Approximate values from a learned model for materials that may not exist (not simulated directly):

fcc Pt (110) deposited on cubic antiperovskite Ca3PN (110) by ML-r2SCAN+rVV10 with HSE06 band edges (remark: this method failed a lab check) → barrier height ΦBn 1.32 eV
InSn2Br5 (I4/mcm) by ML-r2SCAN+rVV10 → average electron effective mass 0.46 m0
Cu(001) on GaPO4(01−12) (berlinite structure) by ML-r2SCAN+rVV10 with HSE06 band edges → barrier height ΦBn 2.43 eV
Sr2CuIrO6 (Cc), (101) surface, from the bulk band edges by ML-r2SCAN → ionisation energy 4.89 eV
Na3Ca2O6 (P2) by ML-r2SCAN → formation energy from the elements -1.80 eV/atom
a-Hf0.7Dy0.3S1.85 gate dielectric on 4H-SiC by ML-r2SCAN with hybrid band edges (remark: a learned potential made the glass; this method failed a lab check; 4f levels left out) → conduction band offset (Hf0.7Dy0.3S1.85 relative to 4H-SiC) 0.16 eV
CsEuSiS4 (No. 19), Ag_i center by an ML model of the study of a defect (r2SCAN+rVV10, against HSE06's band edges) (remark: further charges may be stable) → E_form (mid-gap Fermi level, growth conditions favoring the defect) 0.47 eV
CsLuSe2 (No. 166) by ML-r2SCAN+rVV10 → isotopically pure average lattice thermal conductivity at 300 K (r2SCAN, BTE) 3.17 W/m·K